Predictions of a model fitted to DFT for known or invented materials

With ML-r²SCAN+rVV10 with HSE06 band edges, we obtain for the tetragonal Si₃Ge(110) [diamond structure (100)]/hexagonal BN(0001) interface a valence band offset Ev(film) − Ev(substrate) of 2.02 eV.
Calculations on In16Ga15Si2P31 (space group Pm) with ML-r2SCAN yield a bulk elastic modulus of 75 GPa.
Calculations on La₅ZnSe₄ (space group #139) with ML-r²SCAN+rVV10 yield a modulus of elasticity in shear of 34.8 GPa.
With ML-r²SCAN+rVV10, we obtain for TaN(100)/single-layer ZrS₂ a work of adhesion W_adh for rigid separation of 2.10 J m-2.
With an ML model of a dielectric-dependent hybrid+SOC, we obtain for a β-Ga₂O₃/β-Al₁.₂₅In₀.₅Ga₀.₂₅O₃ heterostructure (substrate: β-Al₀.₂₅Ga₁.₇₅O₃(−201)) (remark: this method failed a lab check) a valence band offset Ev(first layer) − Ev(second layer) of -0.13 eV.
Calculations on I4/mmm In(101) on F-43m NbRuSb(110) with ML-r²SCAN+rVV10 (remark: this method failed a lab check) yield a work of separation of 1.98 J m-2.
With ML-r2SCAN, we obtain for BaMg₂₀TaPd₁₅Pt₁₅ (space group #47) a bulk elastic modulus of 126 GPa.
With ML-r²SCANh, we obtain for Cs₄Be₃O₅ (space group #15) an ε(0) of 9.4.
Calculations on LiBaSb (space group #62) with ML-r²SCAN+rVV10 yield a modulus of elasticity in shear of 22.5 GPa.
Calculations on Ti₁₃Pd₄Pt₁₅N₆(110) (space group #221) with ML-PBEsol yield a surface formation energy of 2.32 J m-2.
With ML-r2SCAN, we obtain for Ca₂NbN₃ (space group #64) a predicted energy band gap of 2.28 eV.
With ML-HSE06+SOC, we obtain for an InP₀.₆₈₇₅Sb₀.₃₁₂₅/Hg₀.₀₆₂₅Zn₀.₉₃₇₅Te heterostructure (substrate: GaSb(001)) (remark: this method failed a lab check) a valence band offset Ev(first layer) − Ev(second layer) of 0.16 eV.
Calculations on MgCa₂Zn₃ (space group #123) with ML-r2SCAN yield a formation energy per atom of -0.20 eV/atom.
Calculations on HfSiO₄ covered by AuCr with ML-r2SCAN (remark: a learned potential made the glass; this method failed a lab check) yield a WF_eff of 4.55 eV.
With ML-r2SCAN, we obtain for V(Mo)⁰ in Ba₆Mg₈GaB₂Mo (space group #38) (Mo-rich chemical potentials) a defect formation energy of 0.52 eV.
With ML-r²SCAN+rVV10, we obtain for RbKTe(001) (space group #2) an ionization potential of 3.40 eV.
Calculations on Al with I in solid solution (800 K) with ML-r2SCAN yield a grain boundary segregation free energy of -1.76 eV.
With ML-r²SCAN with HSE06 band edges, we obtain for Pm on Ge's site in MgGeP2 (space group I-42d) (remark: further charges may be stable; 4f levels left out) a (0/1-) defect level above the top of the valence band of 0.46 eV.
With ML-HSE06, we obtain for interstitial H in Mo2S5 (space group C2/m) (remark: further charges may be stable) a (1+/0) defect level above the top of the valence band of 0.69 eV.
With ML-r2SCAN, we obtain for Li₂Sn₂Se₃ (space group #199) a formation energy per atom of -0.79 eV/atom.
With ML-r²SCAN+rVV10, we obtain for InScSn3N4 (space group P1) a predicted energy band gap of 0.00 eV.
Calculations on MnFeZr₂O₆ (space group #1) with ML-PBEsol+U yield an ε(0) of 19.0.
With ML-r²SCAN+rVV10, we obtain for Ag₂MgSnS₄ (space group #15) (remark: without LO-TO splitting) a highest-frequency Γ mode without LO–TO splitting of 365 cm^-1.
Calculations on N(Te) in Be₅Te₃Se₂ (space group #119) (Δμ at the growth limit of lowest defect ΔHf) with ML-r²SCAN with HSE06 band edges (remark: further charges may be stable) yield a formation energy ΔEf with the Fermi level at the center of the bandgap of 1.38 eV.